# Surrogate-model predictions (not first-principles results)

[ML-r²SCAN+D3] amorphous Sb30As19Te26Se25 (remark: a learned potential made the glass): estimated gap without tail states = 1.17 eV
[ML-r2SCAN] Y2OS2 (Pnma): shear modulus = 39.4 GPa
[ML-r2SCAN] Au-doped Al at 700 K: free energy of segregation to grain boundaries = -0.44 eV
[ML-r2SCAN] LuSbO4 (Fd-3), (110) face: ionization energy = 6.03 eV
[ML-r2SCAN] Re-doped Mo at 850 K: free energy of segregation to grain boundaries = -0.27 eV
[ML-r2SCAN] melt-quenched amorphous 59GeO2–30ZrO2–11SiO2 (mol%) (remark: a learned potential made the glass): static dielectric constant = 9.4
[ML-r²SCAN+rVV10] Zn2TeSe (Pna2_1) (remark: without LO-TO splitting): highest zone-center phonon frequency = 213 cm-1
[ML-r2SCAN] Si (P6_3/mmc), (0001) face: adsorption energy of H by r2SCAN = -0.67 eV
[ML-r²SCAN+U] Cs3Dy7MnCr7O25 (P2): shear modulus = 60 GPa
[ML-r²SCAN+rVV10] TlH3PtS4O16 (Cmmm): mean electron effective mass = 3.7 m_e
[ML-r²SCAN with HSE06 band edges] CaCN2 (R-3m), Mg_Ca, in the growth regime where the defect forms most readily (remark: further charges may be stable): formation energy with Fermi level in mid gap = 0.55 eV
[ML-r²SCAN+rVV10] melt-quenched amorphous Si0.74B0.26O0.916N0.636 (remark: a learned potential made the glass): formation energy = -2.00 eV/atom
[ML-r2SCAN] Zr3Pb2Co4 (P-6m2): bulk modulus = 116 GPa
[ML-r²SCAN+rVV10] SrCaSnAsP (Cmc2_1) (remark: without LO-TO splitting): highest zone-center phonon frequency = 295 cm-1
[ML-r2SCAN] Hf3Al7 (I41/amd): shear modulus = 79 GPa
[ML-r²SCAN+rVV10] NaBr(110) (Fm-3m) grown on Ta6S(001) (C2/c) (remark: this method failed a lab check): work of separation = 0.95 J/m²